Surrogate-model predictions

crystal & case & theory & remark & +4/+3 charge-state transition energy above the VBM [eV] \\
\hline
monoclinic HfO2 & extra Cu atom between lattice sites paired with an extra Cu atom between lattice sites at nearest-neighbour distance & ML-HSE06 & shallow levels aren't counted & 1.85 \\